Estimates, from a fitted model

For each compound: ML-estimated E_g [eV]; ML-estimated formation enthalpy [eV/atom]; ML-estimated Debye temperature [K]
Ga4C 0.9, 0.01, 358
La5Er4Se4Br3O14 3.6, -3.06, 272
Ba2As1.1Al0.9Se5 2.0, -1.39, 203
Zn1.4Co0.6La2O5 2.8, -2.81, 393
V0.05P1.95O5 3.6, -2.26, 460
Sb1.8Bi0.24S2.812O0.148 1.5, -0.32, 208
Ba3(OCl)2 4.8, -3.02, 222
Sr2LaNb2VS11 1.4, -1.53, 268
Bi0.0384As0.0016Te0.06Pb0.98Se0.98 0.22, -0.47, 169
LaMn0.9Co0.1PO 0.8, -2.17, 308
Rb2LiLuCl6 7.6, -2.44, 203
Cs2Hg3O4 2.7, -0.90, 133
InHS2 3.0, -0.52, 231
LiCo2SF5 3.4, -2.20, 362
Li3MoISe4 2.0, -0.93, 168
Li0.05AlAg0.95Se2 2.6, -0.75, 211
V0.67Ge0.33O2 1.2, -2.32, 628
monoclinic Ga1.94Sn0.06O3 (C2/m) 4.8, -2.25, 548
B0.64Br0.0052In0.1248Ga0.23N 4.2, -0.86, 761
EuBr1.95I0.05 3.5, -2.38, 163
Mg3Sb1.99Se0.01 0.8, -0.49, 229
Ba0.2Ca2.8SbN 1.2, -1.21, 371
ErBi(SeS3)3 1.5, -0.44, 190
CaZr(BS3)2 2.3, -1.29, 331
Y0.75Gd0.25MnSbO 0.65, -1.87, 266
CsTeS6Cu2 1.8, -0.38, 214
cubic K2RbVCl6 (Fm-3m) 2.5, -2.00, 188
BiRu3SI10 0.8, -0.32, 127
Si0.06Te0.15Sn0.85Se0.94 0.8, -0.41, 169
orthorhombic CsDy2Ag3O5 (Cmcm) 2.9, -2.06, 240
ZrGeN2 1.7, -0.98, 470
Mn1.95Zr0.05Hf4I2O11 2.7, -2.87, 318